{"compound": "O4 Pd1 Sb2", "space_group": "P4/ncc, #130", "method": "ML-r²SCAN", "average electron effective mass [m₀]": 1.01}
{"compound": "Bi1 Cu1 F2 S1", "space_group": "C2, #5", "method": "ML-r²SCAN", "average electron effective mass [m₀]": 0.56}
{"compound": "Ba1 O3 Pd2", "space_group": "I4₁/amd, #141", "method": "ML-r²SCAN", "average electron effective mass [m₀]": 1.74}
{"compound": "MgBe3B3RuN2", "space_group": "P1", "method": "ML-r²SCAN", "average electron effective mass [m₀]": 0.54}
{"compound": "NaMnS₂O₃·H₂O", "space_group": "Pc, #7", "method": "ML-r²SCAN", "average electron effective mass [m₀]": 4.4}
{"compound": "Cl3 Cu1 Rb1", "space_group": "C2/c, #15", "method": "ML-r²SCAN", "average electron effective mass [m₀]": 13.6}
{"compound": "Cr1 S3 Sb1", "space_group": "Pnma, #62", "method": "ML-r²SCAN+rVV10", "average electron effective mass [m₀]": 0.92}
{"compound": "MgGaAlON2", "space_group": "Cmc21", "method": "ML-r²SCAN", "average electron effective mass [m₀]": 0.29}
{"compound": "Cd4 Cl1 H13 In6", "space_group": "P1̄, #2", "method": "ML-r²SCAN", "average electron effective mass [m₀]": 0.44}
{"compound": "Cu1 F6 Sr2", "space_group": "P4₂/mnm, #136", "method": "ML-r²SCAN", "average electron effective mass [m₀]": 36}
{"compound": "C₁₂H₁₀Cl₂N₂", "space_group": "P1̄, #2", "method": "ML-r²SCAN+rVV10", "average electron effective mass [m₀]": 4.3}
{"compound": "F6 Li1 Ni1 O1", "space_group": "P4₂nm, #102", "method": "ML-r²SCAN+U", "average electron effective mass [m₀]": 8.4}
{"compound": "NaBiCdO4", "space_group": "Imma", "method": "ML-r²SCAN", "average electron effective mass [m₀]": 0.32}
{"compound": "Sr4V8Zn2SnO25", "space_group": "P-1", "method": "ML-r²SCAN", "average electron effective mass [m₀]": 12.6}
{"compound": "C₁₇H₁₄Br₂Li₂O₂", "space_group": "P1̄, #2", "method": "ML-r²SCAN+rVV10", "average electron effective mass [m₀]": 6.2}
{"compound": "NaTlBeI4", "space_group": "P21/m", "method": "ML-r²SCAN+rVV10", "average electron effective mass [m₀]": 0.76}
{"compound": "Be1 Ge3 O10 Sr2 Zn1", "space_group": "C2/c, #15", "method": "ML-r²SCAN", "average electron effective mass [m₀]": 0.41}
{"compound": "Ac9 As16 Au12 La3", "space_group": "P1, #1", "method": "ML-r²SCAN", "average electron effective mass [m₀]": 0.31}
{"compound": "La1 O13 Ti5 Y2", "space_group": "P1, #1", "method": "ML-r²SCAN+U+rVV10", "average electron effective mass [m₀]": 3.6}
{"compound": "Au1 Ge1 S3 Sc1", "space_group": "Cmcm, #63", "method": "ML-r²SCAN", "average electron effective mass [m₀]": 0.43}
{"compound": "Al1 As3 Si1 Te3", "space_group": "Cc, #9", "method": "ML-r²SCAN, without spin-orbit coupling, over all directions", "average electron effective mass [m₀]": 0.47}
{"compound": "Ca1 O24 Sr3 V4 W4", "space_group": "C2/c, #15", "method": "ML-r²SCAN", "average electron effective mass [m₀]": 5.8}
{"compound": "C4H8BiNaO4", "space_group": "P2", "method": "ML-r²SCAN+rVV10", "average electron effective mass [m₀]": 1.91}
{"compound": "C10 F2 Na12 O2 S1", "space_group": "P2₁, #4", "method": "ML-r²SCAN+rVV10", "average electron effective mass [m₀]": 1.25}
{"compound": "F4 Li2 Mg1", "space_group": "R3̄m, #166", "method": "ML-r²SCAN", "average electron effective mass [m₀]": 0.65}
{"compound": "Cl7 Pr1 Zr1", "space_group": "P2₁/c, #14", "method": "ML-r²SCAN+rVV10", "average electron effective mass [m₀]": 7.3}
{"compound": "Ag1 As4 Ca4 K1 Rb2", "space_group": "P2, #3", "method": "ML-r²SCAN+rVV10", "average electron effective mass [m₀]": 0.31}
{"compound": "C₁₅H₁₂N₄OSe", "space_group": "P1̄, #2", "method": "ML-r²SCAN+rVV10", "average electron effective mass [m₀]": 5.9}
{"compound": "As5 Cu1 In2 S2 Th3", "space_group": "P1̄, #2", "system": "carriers: electrons", "method": "ML-HSE06 with spin-orbit coupling where it matters, over all directions", "average electron effective mass [m₀]": 0.47}
{"compound": "Fe1 Li2 O2", "space_group": "C2, #5", "method": "ML-r²SCAN+U", "average electron effective mass [m₀]": 0.74}
{"compound": "Mg1 N2 Ti1", "space_group": "Pnma, #62", "method": "ML-r²SCAN", "average electron effective mass [m₀]": 0.70}
{"compound": "Ca(AsF6)2", "space_group": "P1", "method": "ML-r²SCAN+rVV10", "average electron effective mass [m₀]": 1.00}